Calculated results with some random noise added

approximate HSE06 gives a nearest-neighbor pair of substitutional Nb on the Hf sublattice and C substituting for O in monoclinic HfO2 a complex binding energy with E_F at mid-gap of 1.49 eV.